ML-r2SCAN+U and HSE06 gives TlCrMo2S8 in Pnma an optical permittivity ε$_{opt}$ of 7.8.